Output of a DFT surrogate for possibly hypothetical materials (not calculations):

We ran ML-r2SCAN on crystalline Ti3WC4 on amorphous SiO2 (remark: a learned potential made the glass) and found that its unrelaxed W_ad is 0.67 J m⁻². When I4/mmm TiGa3(112) on Fm-3m MgO(100) is calculated with ML-r2SCAN+rVV10 (remark: this method failed a lab check), the work of separation (WoS) is 0.70 J m⁻². We ran ML-r2SCAN on Ho2Cu2In (P4/mbm) (remark: 4f levels left out) and found that its estimated E_g is 0.00 eV. When the lead actinium scandium sulfide PbAc2Sc2S7 (Cmc21) is calculated with ML-HSE06, the estimated E_g is 2.38 eV. We ran ML-HSE06 on the titanium niobium chromium oxide TiNb2CrO10 (P21/m) and found that its estimated E_g is 2.78 eV. We ran ML-r2SCAN on Ga30.7Y8.3Al4.8O36.4N19.6 glass (remark: a learned potential made the glass) and found that its estimated E_gap (incl. tail states) is 2.63 eV. We ran ML-r2SCAN+rVV10 on a (001)-oriented surface of VO(NbO4) (P21/c) and found that its surface energy σ is 0.60 J m⁻². When lithium monouranate (Pnma) is calculated with ML-r2SCAN (remark: without LO-TO splitting), the maximum zone-center phonon frequency (no LO-TO splitting) is 778 cm-1.